Q: What does ML-r2SCAN+rVV10 give for CrSe₅ (P2/m)?
A: The universal elastic anisotropy index is 4.

Q: What does ML-r²SCAN give for La₂VGa₂ (P4/mbm)?
A: The absorptive part of the interband relative permittivity at 1 eV is 33.

Task: estimate the ML-r2SCAN with spin–orbit coupling result for Ba3In2TeO9 (P63mc).
Answer: r2SCAN gap with SOC 2.2 eV

Q: What does ML-r²SCAN give for TbCo4Al (P-6m2) (remark: 4f moments left out)?
A: The min(E_non-FM) − E_FM is 31 meV per magnetic atom.

Task: estimate the ML-HSE result for PaHS₂ (R3m).
Answer: estimated band gap including spin-orbit coupling 2.3 eV

Task: estimate the ML-r²SCAN result for Y₈Zn₅Ag₁₅Sn₄ (P4₃32).
Answer: DOS at E_F 0.40 per eV per atom

Q: What does ML-r2SCAN+rVV10 and r2SCAN give for BaAg₂ZrSe₃S (P1)?
A: The maximum squared thickness-shear coupling factor is 3 %.

Task: estimate the ML-r²SCAN result for HoPt2Si2 (P4/nmm).
Answer: cohesive energy E_c 6.2 eV per atom

Task: estimate the ML-r²SCAN result for KSr3SbSe6 (R-3c).
Answer: Froehlich coupling parameter of the electron polaron 1.4

Q: What does ML-r2SCAN shifted to the HSE06 gap give for sodium tetrafluoroferrate(III) (C2/c)?
A: The E_onset (direct absorption, α = 10/μm) is 5.6 eV.

Task: estimate the ML-r²SCAN result for YbMg3 (P63/mmc).
Answer: largest frequency gap in the phonon band structure 9 1/cm

Task: estimate the ML-r2SCAN+rVV10 result for Ir(111) on CdZnTe₂(100) [zincblende (110)].
Answer: interface dipole barrier 1.4 eV

Task: estimate the ML-r²SCAN result for sodium bismuth double tungstate (I4̄).
Answer: effective longitudinal optical phonon frequency 45 meV

Q: What does ML-r²SCAN give for TiNi₃Si₂ (C2/m)?
A: The universal elastic anisotropy index is 0.5.

Q: What does ML-r²SCAN give for MgIr₄Zn₈ (I4/mmm)?
A: The total DOS at the Fermi energy calculated with SOC is 0.31 per eV per atom.

Task: estimate the ML-r²SCAN result for Pd₄Ni₃Sb₂ (C2/m).
Answer: formation energy with SOC -0.2 eV per atom